Al₆₈N₃₂ glass (at.%, 2.685 g/cc) | ML-r2SCAN+rVV10 (remark: a learned potential made the glass) | Young's modulus 200 GPa
Zr₆MnAg [I4/mmm], (112) facet | ML-r²SCAN | electron work function 3.70 eV
Co3Ga [P63/mmc], (0001) surface | ML-r²SCAN | electron work function 4.80 eV
InGe₃N₅ [Pc] | ML-r²SCAN | predicted bandgap 1.83 eV
Al₀.₅₇Si₀.₃₂Sr₀.₁₁O₀.₈₇₁N₀.₄₉ glass | ML-HSE06 (remark: a learned potential made the glass) | predicted energy gap including band tails 4.11 eV
KSrPdNbO₆ [F-43m], (110) facet | ML-r2SCAN+rVV10 | IP 6.33 eV
Ba0.5Ca0.5HfO3/LaSc0.75Y0.25O3 on PbSn0.5Ti0.5O3(001) | an ML model of a dielectric-dependent hybrid+SOC (remark: this method failed a lab check) | conduction band lineup (LaSc₀.₇₅Y₀.₂₅O₃ measured from Ba₀.₅Ca₀.₅HfO₃) 0.88 eV
cubic CaS (100)/rhombohedral LiRhO₂ (10-14) interface | ML-r2SCAN+rVV10 with HSE06 band edges | valence band lineup (CaS measured from LiRhO₂) -0.27 eV
Ca₂Si₃ [Cmcm] | ML-r²SCAN | shear modulus G 37.1 GPa
Co₅Se₈ [F-43m], (211) facet | ML-RPBE | RPBE ΔE_ads(*O) 1.44 eV
skutterudite CoP₃, Iᵢ center, defect formation energy minimized over growth conditions | ML-r2SCAN with HSE06 band edges (remark: further charges may be stable) | formation energy ΔE_f with the Fermi level at the center of the bandgap 4.39 eV
LaY₀.₂₅Lu₀.₇₅O₃–BaSn₀.₂₅Hf₀.₇₅O₃ heterointerface grown on PbSnO₃(001) | an ML model of a dielectric-dependent hybrid+SOC (remark: this method failed a lab check) | valence band lineup (LaLu₀.₇₅Y₀.₂₅O₃ measured from BaHf₀.₇₅Sn₀.₂₅O₃) 0.89 eV
La2Ti4O11 [P21/c], (110) surface, from the bulk band edges | ML-HSE06 | IP 7.38 eV
Mo₂Co₃Rh₃ [P-6m2] | ML-r²SCAN | plasma frequency ω_p 3.06 eV
ordered SiSnTe₁.₅Se₁.₅ [P-1], (001) facet, from the bulk band edges | ML-HSE06 | IP 5.21 eV
Li₃BiS₃ [P-31m] | ML-r²SCAN | shear modulus G 24.3 GPa
AlNbF₆ [P-1] | ML-r2SCAN+U and HSE06 | ε_s 5.32
K₂Ga₂As₃ [P2₁/c] | ML-HSE06 | predicted bandgap 1.49 eV
Eu₂ScBiO₆ [Fm-3m] | ML-r²SCAN | heat of formation -2.83 eV atom⁻¹
In₀.₆₈₇₅Al₀.₁₈₇₅Ga₀.₁₂₅As–Hg₀.₆₂₅Zn₀.₃₇₅S₀.₁₈₇₅Se₀.₆₂₅Te₀.₁₈₇₅ heterointerface grown on InP(110) | ML-HSE06+SOC (remark: this method failed a lab check) | conduction band lineup (Hg₀.₆₂₅Zn₀.₃₇₅S₀.₁₈₇₅Se₀.₆₂₅Te₀.₁₈₇₅ measured from In₀.₆₈₇₅Al₀.₁₈₇₅Ga₀.₁₂₅As) -0.50 eV
Ba₄GeI₄ [C2/m] | ML-r2SCAN+rVV10 | effective mass (holes) 1.64 m_e
Y₃Cu₉Al₂ [Immm], (015) facet | ML-r2SCAN+rVV10 | surface energy per unit area 1.67 J/m²
Pb₃Bi₃VS₈ [R-3m] | ML-r2SCAN+rVV10 | shear modulus G 27.1 GPa
Fe₂Ge₂O₇ [Pnma] | ML-r²SCAN | heat of formation -1.69 eV atom⁻¹